Within ML-hybrid DFT (HSE06), Li6ZnCl8 [Fm-3m] is found to have an optical dielectric constant of 2.85.